# Machine-learning estimates (not first-principles results)

At the ML-r²SCAN+rVV10 level, orthorhombic Ba5Sb4(001) on top of spinel MgSc2S4(100) shows an interface dipole potential step ΔV of -2.53 eV.
At the ML-r2SCAN level, IrPt4Ba3 (R3m) shows a width of the energy range where the principal components of Re ε differ in sign of 0.000 eV.
At the ML-r²SCAN shifted to the HSE06 gap level, orthorhombic Gd2TiO5 shows a direct absorption onset at α = 1 μm⁻¹ of 5.29 eV.
According to ML-r²SCAN+rVV10, triclinic C10H8BrN3O4 (P-1) has a density-of-states mass of conduction electrons of 7.7 m_0.